Machine-learning estimates, not calculations

When Nb_Hf-Be_Hf in baddeleyite-type HfO₂ is calculated with ML-predicted HSE (remark: shallow levels aren't counted), the (-1/+1) thermodynamic transition level above the valence band edge is 1.19 eV.
When Pd_Si-F_C in 4H-SiC is calculated with ML-estimated HSE (remark: shallow levels aren't counted), the (+1/+2) thermodynamic transition level above the valence band edge is 0.67 eV.
When W_Al-W_Al in sapphire (Al₂O₃) is calculated with surrogate HSE, the complex binding energy for W_Al⁻¹ + W_Al⁰ → (W_Al-W_Al)⁻¹ (energy cost of separating the pair) is 1.54 eV.
We ran ML-estimated HSE on Zr_Ga-Zr_Ga in β-Ga₂O₃ and found that its complex binding energy for neutral defects (energy cost of separating the pair) is -0.31 eV.